| Formula | Symmetry | System | Method | Remark | Result |
|---|---|---|---|---|---|
| MnFe4Si3 | Cmcm | (130) surface | ML-r2SCAN | - | surface energy 1.84 J/m² |
| tetragonal Cu<sub>2</sub>ZnSnSe<sub>4</sub> (100)/cubic Lu<sub>2</sub>Ti<sub>2</sub>O<sub>7</sub> (110) stack | - | - | ML-r2SCAN+rVV10 with HSE06 band edges | - | valence offset (film less substrate) 2.55 eV |
| Ba<sub>2</sub>SrB<sub>2</sub>O<sub>6</sub> | C2/m | at 300 K | ML-r2SCAN+rVV10 | - | isotopically pure lattice thermal conductivity 2.10 W/(m K) |
| amorphous Sb94Li6 oxide | - | - | ML-r2SCAN+rVV10 | a learned potential made the glass | formation energy -1.47 eV/atom |
| BeZnGe2As4 | I-4 | Cu on Zn's site | ML-HSE06 | further charges may be stable | transition level above valence band (0/-1) 0.07 eV |
| Ba<sub>2</sub>CuScO<sub>4</sub> | P4/mmm | (112) face | an ML model of the study of adsorption in HSE06 (starting from r2SCAN's structures) | - | adsorption energy of NH3 by HSE06 -1.01 eV |
| Se–S glass (13 at.% Se and 87 at.% S) | - | - | an ML model of a learned potential | - | density 2.26 g/cm³ |
| Sr<sub>2</sub>Lu<sub>2</sub>O<sub>5</sub> | Cmc2<sub>1</sub> | paired Lu-on-Sr and Sr-on-Lu antisites, charge: 0 | ML-r2SCAN | - | energy to exchange two nearby atoms 1.26 eV |
| GaCuSeO<sub>4</sub> | Ibam | - | ML-HSE06 | - | predicted band gap 3.08 eV |
| crystalline IrRu on amorphous HfO2 | - | - | ML-r2SCAN | a learned potential made the glass; this method failed a lab check | effective work function 4.79 eV |
| K2BeO2 | P21/c | - | ML-r2SCAN | - | static permittivity 7.0 |
| Fe<sub>5</sub>CoGaGe | Pmm2 | - | ML-PBEsol | - | bulk modulus 195 GPa |